{"formula": "Sc3RhS6", "sg": "R-3", "xc": "ML-DFT-r2SCAN", "CBM effective mass [m_e]": 1.1}
{"formula": "FeGeCS", "sg": "P212121", "xc": "ML-DFT-r2SCAN", "CBM effective mass [m_e]": 1.9}